Machine-learning estimates for possibly hypothetical materials (not first-principles results):

Calculations on Mg6N3I2Br in P-3m1, #164 with ML-DFT-HSE06 yield an estimated E_g of 2.67 eV.

With ML-DFT-HSE06, we obtain for SrP2O6 in P-42_1m, #113 an estimated E_g of 7.37 eV.

Calculations on LiCd2AlSiP4 in C2, #5 with ML-DFT-HSE06 yield an estimated E_g of 2.17 eV.

Calculations on ordered BaTe0.25S0.75 in P2/m, #10 with ML-DD-r2SCANH with spin-orbit coupling yield an estimated E_g of 2.97 eV.